ML estimates for real and hypothetical materials (not first-principles results)

| formula | method | remark | mass density [g/cm³] |
|---|---|---|---|
| melt-quenched amorphous 78.9ZnO·15.8WO3·2.6In2O3·2.6Ga2O3 | ML-r²SCAN+rVV10 | a learned potential made the glass | 6.05 |